# A fitted model's guesses (not calculations)

ML-hybrid DFT (HSE06) run on rhombohedral ordered Cs0.5K0.5AlCl4 (space group R-3) finished: predicted band gap = 7.01 eV
ML-DFT-PBEsol run on tetragonal WAs2 (tungsten diarsenide) (space group I4/mmm), (110) slab finished: work function = 4.69 eV